- Cu2O(SeO3) [P21/c]: ML-r²SCAN predicted energy band gap 1.24 eV
- TaZrS4 [R3m, rhombohedral]: ML-optB86b-vdW predicted energy band gap 0.00 eV